Compound  Space group  Method  Maximum longitudinal piezoelectric strain coefficient [pC/N]
Li2NiGeO4  Pmn2_1  ML-r2SCAN+U and HSE06  11.8
Al15Ag5Te6As10S4  P2  ML-r²SCAN  2.1
K2Li4Pd3S6  I4mm  ML-r²SCAN  2.4
Ta2Fe3GaAs  R3m  ML-r²SCAN  2.6
Y9Ho3W2O24  Cmc21  ML-r²SCAN  3.6
NbTiSbO6  P312  ML-r²SCAN  14.9
Li2CrSiO4  Pmn21  ML-r2SCAN+U and HSE06  8.5
ZnBe2S3  Cc  ML-r²SCAN  0.9